| crystal | functional | interfacial energy per unit area (γ$_{int}$) [J m⁻²] |
|---|---|---|
| Lu/CdTe(110) metal-semiconductor junction | ML-r2SCAN | -1.63 |
| PtSb on 4H-SiC(0001) | ML-r2SCAN | 0.96 |
| Zr$_{3}$Au/diamond(110) metal-semiconductor junction | ML-r2SCAN | 2.91 |
| NiAl on 3C-SiC(001) | ML-r2SCAN | 2.05 |
| Sc$_{2}$Sb/Si(110) metal-semiconductor junction | ML-r2SCAN | 0.20 |
| Ti$_{2}$AlN/GaN(10-10) metal-semiconductor junction | ML-r2SCAN | -1.51 |
| ScPt$_{3}$/Si(111) metal-semiconductor junction, with Pt segregation | ML-r2SCAN | -0.38 |
| RuGa/CdSe(0001) metal-semiconductor junction | ML-r2SCAN | 0.69 |
| YIn on AlGaAs2(001) | ML-r2SCAN | -0.89 |
| BeCu/6H-SiC(000-1) metal-semiconductor junction | ML-r2SCAN | 1.99 |
| RhPb$_{2}$/InGaAs$_{2}$(001) metal-semiconductor junction | ML-r2SCAN | 0.54 |
| La$_{2}$Ni$_{3}$/InAlP$_{2}$(110) metal-semiconductor junction | ML-r2SCAN | -1.83 |
| Ni2Ga3 on AlGaN2(10-10) | ML-r2SCAN | 1.87 |
| VNi$_{2}$Ga/Si(111) metal-semiconductor junction, with B segregation | ML-r2SCAN | 0.07 |
| VPd$_{2}$/SiGe(001) metal-semiconductor junction | ML-r2SCAN | -0.50 |
| VNi2 on GaAs(001) | ML-r2SCAN | 1.00 |
| TaRh$_{3}$/ZnTe(001) metal-semiconductor junction | ML-r2SCAN | 1.08 |
| Tb/AlGaN$_{2}$(10-10) metal-semiconductor junction | ML-r2SCAN | -2.12 |
| NiSb/N-terminated diamond(110) metal-semiconductor junction | ML-r2SCAN | 5.07 |
| YCu$_{5}$/diamond(110) metal-semiconductor junction | ML-r2SCAN | 3.73 |
| MoB/H-terminated diamond(110) metal-semiconductor junction | ML-r2SCAN | 2.06 |
| PtZn on BP(001) | ML-r2SCAN | 1.07 |
| RhSn$_{2}$/SiGe(001) metal-semiconductor junction | ML-r2SCAN | 0.74 |
| HfGe/In$_{2}$AsP(001) metal-semiconductor junction | ML-r2SCAN | 0.40 |